Estimated by a model fitted to DFT

Within surrogate r2SCAN+rVV10, monoclinic Pt3Si(11-1)/body-centered cubic Nb(100) is found to have a W_sep of 4.71 J m⁻². Within surrogate r2SCAN+rVV10, Au(111)/TiSi-ended Mn5Si3-type Ti5Si3(0001) (remark: this method has passed no lab check, and failed one on pairs that react) is found to have a W_sep of 2.58 J m⁻². Within surrogate r2SCAN+rVV10, SiO2(001) (P41212)/monoclinic TaON(100) is found to have a W_sep of 2.97 J m⁻². Within surrogate r2SCAN+rVV10, Pnma YScO3(001) on P-43m Cu3TaSe4(110) is found to have a W_sep of 0.96 J m⁻². rhombohedral TlErS2(0001)/cubic BAs(111)A was studied in surrogate r2SCAN+rVV10, where its W_sep equals 0.32 J m⁻². cubic ZrIr3(110)/hexagonal ScB2(10-11) was studied in surrogate r2SCAN+rVV10, where its W_sep equals 4.62 J m⁻². Sr(111)/GeO2(100) (rutile type) was studied in surrogate r2SCAN+rVV10 (remark: this method failed a lab check: a work of adhesion's change between two substrates), where its W_sep equals 2.35 J m⁻². Within surrogate r2SCAN+rVV10, body-centered cubic Ta(110)/bcc Cs(110) is found to have a W_sep of 0.77 J m⁻². rhombohedral LiPb(10-11)/cubic LaPb3(100) was studied in surrogate r2SCAN+rVV10, where its W_sep equals 1.39 J m⁻². hexagonal SrIn2P2(0001)/rhombohedral BaGeF6(11-20) was studied in surrogate r2SCAN+rVV10, where its W_sep equals 0.45 J m⁻². hexagonal Ta2AlC(0001)/cubic CoSi(111) was studied in surrogate r2SCAN+rVV10, where its W_sep equals 5.37 J m⁻². monoclinic HfTe3(001)/spinel ZnCr2O4(100) was studied in surrogate r2SCAN+rVV10 (remark: this method failed a lab check: work of separation), where its W_sep equals 0.43 J m⁻². Within surrogate r2SCAN+rVV10, Sr(111)/TaN(10−11) (ε-TaN type) (remark: this method has passed no lab check, and failed one on pairs that react) is found to have a W_sep of 1.98 J m⁻². Within surrogate r2SCAN+rVV10, antifluorite Na2Te(110)/cubic Sc4C3(110) is found to have a W_sep of 1.05 J m⁻². Within surrogate r2SCAN+rVV10, face-centered cubic Ac(110)/hexagonal WC(10-10) is found to have a W_sep of 2.84 J m⁻². Within surrogate r2SCAN+rVV10, cubic RhSi(100)/body-centered cubic Nb(100) is found to have a W_sep of 4.16 J m⁻². Within surrogate r2SCAN+rVV10, trigonal Ti2O(10-10)/cubic YZn(111) is found to have a W_sep of 3.01 J m⁻². cubic Laves phase NdMg2(111)/B32 LiGa(100) was studied in surrogate r2SCAN+rVV10, where its W_sep equals 1.88 J m⁻². rhombohedral Y2C(0001)/hexagonal Co(0001) was studied in surrogate r2SCAN+rVV10, where its W_sep equals 3.35 J m⁻². Within surrogate r2SCAN+rVV10, tetragonal TiAl3(001)/monoclinic HfTe3(001) is found to have a W_sep of 1.66 J m⁻². Within surrogate r2SCAN+rVV10, monoclinic Pd5B2(100)/trigonal HfS2(0001) (remark: this method failed a lab check: work of separation) is found to have a W_sep of 1.16 J m⁻². Within surrogate r2SCAN+rVV10, rhombohedral LiPb(10-11)/α-Co2Si(101) is found to have a W_sep of 2.24 J m⁻². cubic TaIr3(100)/cubic NaCl(110) was studied in surrogate r2SCAN+rVV10 (remark: this method failed a lab check: work of separation), where its W_sep equals 0.71 J m⁻². Within surrogate r2SCAN+rVV10, tetragonal Ba2Nb5O9(001)/trigonal PtS2(0001) (remark: this method failed a lab check: work of separation) is found to have a W_sep of 1.3 J m⁻². I4/mcm W5Si3(110) on Fm-3m Pb(111) was studied in surrogate r2SCAN+rVV10, where its W_sep equals 2.25 J m⁻². Within surrogate r2SCAN+rVV10, hexagonal BaAg5(10-10)/cubic K2PtCl6(111) (remark: this method failed a lab check: work of separation) is found to have a W_sep of 1.43 J m⁻². orthorhombic HfSi2(010)/orthorhombic FeB(210) was studied in surrogate r2SCAN+rVV10, where its W_sep equals 3.66 J m⁻². orthorhombic YSi(001)/orthorhombic NiGe(011) was studied in surrogate r2SCAN+rVV10, where its W_sep equals 2.35 J m⁻². Within surrogate r2SCAN+rVV10, CuAu(101) on HfO2(210) (polar orthorhombic hafnia structure) (remark: this method failed a lab check: a work of adhesion's change between two substrates) is found to have a W_sep of 1.03 J m⁻². Within surrogate r2SCAN+rVV10, Fm-3m PtSn2(110) on I41/amd HfSiO4(101) (remark: this method failed a lab check: work of separation) is found to have a W_sep of 0.88 J m⁻². Within surrogate r2SCAN+rVV10, monoclinic NbSe3(001)/tetragonal ZrS(001) is found to have a W_sep of 0.59 J m⁻². hexagonal SrAg5(11-21)/body-centered cubic V(110) was studied in surrogate r2SCAN+rVV10, where its W_sep equals 2.63 J m⁻².